Task: estimate the ML-r2SCAN meta-GGA result for ScTi2Ir2 (space group I4/mmm).
Answer: elastic constant (C44) 34.3 GPa

Q: What does ML-r2SCAN meta-GGA give for CaCu2Zn2 (space group P4/n)?
A: The elastic constant (C44) is 29.2 GPa.

Task: estimate the ML-r2SCAN meta-GGA result for Y2Cu2In (space group Cmmm).
Answer: elastic constant (C44) 35.0 GPa

Q: What does ML-r2SCAN meta-GGA give for Sm6Co2Ga (space group Immm)?
A: The elastic constant (C44) is 24.3 GPa.

Q: What does ML-r2SCAN meta-GGA give for V2Al5Ge5 (space group Cmcm)?
A: The elastic constant (C44) is 67.1 GPa.

Task: estimate the ML-r2SCAN meta-GGA result for Y2PtRh (space group Fm-3m).
Answer: elastic constant (C44) 37.0 GPa

Task: estimate the ML-r2SCAN meta-GGA result for La3MnIn3Au11 (space group P2/m).
Answer: elastic constant (C44) 29.1 GPa

Q: What does ML-r2SCAN meta-GGA give for Ba3Zn2In2Rh4 (space group P-1)?
A: The elastic constant (C44) is 22.7 GPa.

Task: estimate the ML-r2SCAN meta-GGA result for Hf5Bi (space group Cmmm).
Answer: elastic constant (C44) 59.8 GPa

Task: estimate the ML-r2SCAN meta-GGA result for SrMgPdZn (space group R3m).
Answer: elastic constant (C44) 14.8 GPa

Task: estimate the ML-r2SCAN+rVV10 result for KPrSiSe4 (space group P21).
Answer: elastic constant (C44) 11.1 GPa

Task: estimate the ML-r2SCAN meta-GGA result for Ca3Ir2Ag (space group P4/mmm).
Answer: elastic constant (C44) 33.1 GPa

Q: What does ML-r2SCAN meta-GGA give for Ta2TiCu3 (space group P4/mmm)?
A: The elastic constant (C44) is 96.1 GPa.

Task: estimate the ML-r2SCAN meta-GGA result for CaMg2Sc2O6 (space group Cmcm).
Answer: elastic constant (C44) 84.2 GPa

Q: What does ML-r2SCAN meta-GGA give for La3PtSn (space group Pnma)?
A: The elastic constant (C44) is 21.6 GPa.

Task: estimate the ML-r2SCAN meta-GGA result for UAl4 (space group Imma).
Answer: elastic constant (C44) 65.2 GPa

Q: What does ML-r2SCAN meta-GGA give for GaMoO4F (space group P4/nmm)?
A: The elastic constant (C44) is 39.7 GPa.

Q: What does ML-r2SCAN meta-GGA give for HoOs2 (space group P63/mmc)?
A: The elastic constant (C44) is 49.7 GPa.

Q: What does ML-r2SCAN+rVV10 give for ordered Sn0.5Ge0.5Te (space group Cc)?
A: The elastic constant (C44) is 21.5 GPa.

Task: estimate the ML-r2SCAN meta-GGA result for CoOs5Ga (space group P4/mmm).
Answer: elastic constant (C44) 167.3 GPa

Task: estimate the ML-r2SCAN meta-GGA result for SrNb2O3(AsO4)2 (space group R-3m).
Answer: elastic constant (C44) 47.8 GPa

Q: What does ML-r2SCAN+U give for NiSn2O5 (space group Cmcm)?
A: The elastic constant (C44) is 58.3 GPa.

Task: estimate the ML-r2SCAN meta-GGA result for W4Mo3Cr (space group P4/mmm).
Answer: elastic constant (C44) 123.8 GPa

Task: estimate the ML-r2SCAN+rVV10 result for TaCs3Te8 (space group P-6m2).
Answer: elastic constant (C44) 5.6 GPa

Task: estimate the ML-r2SCAN meta-GGA result for PrMgSi2 (space group I4_1/amd).
Answer: elastic constant (C44) 59.1 GPa

Task: estimate the ML-r2SCAN meta-GGA result for Al5PdSi2 (space group Pm).
Answer: elastic constant (C44) 43.4 GPa

Q: What does ML-r2SCAN meta-GGA give for NiIr6Zn (space group P4/mmm)?
A: The elastic constant (C44) is 173.8 GPa.

Task: estimate the ML-r2SCAN meta-GGA result for Sr2Zn3CuGa4 (space group P-4m2).
Answer: elastic constant (C44) 37.2 GPa

Task: estimate the ML-r2SCAN meta-GGA result for TiY3Ag4 (space group P4/mmm).
Answer: elastic constant (C44) 36.0 GPa

Task: estimate the ML-r2SCAN+rVV10 and r2SCAN result for Rb2K2BeP2 (space group R-3m).
Answer: elastic constant (C44) 4.1 GPa

Task: estimate the ML-r2SCAN meta-GGA result for La2NiBiGe4 (space group Amm2).
Answer: elastic constant (C44) 37.4 GPa

Q: What does ML-r2SCAN meta-GGA give for Tl4Mn3F10 (space group I4/mmm)?
A: The elastic constant (C44) is 18.9 GPa.